These calculated values have been blurred a little, so none is exact

With approximate HSE06 hybrid DFT, we obtain for Sr on Hf's site next to interstitial F in monoclinic HfO2 [P21/c] (remark: Sr_Hf–F_i(-1) can rearrange into a lower defect; the host may rearrange around Sr_Hf–F_i(-1); Sr_Hf–F_i can rearrange into a lower defect; the host may rearrange around Sr_Hf(0); F_i can rearrange into a lower defect) a binding energy Eb (positive means attraction) for Sr_Hf^{0} + F_i^{-1} -> (Sr_Hf-F_i)^{-1} of 2.45 eV.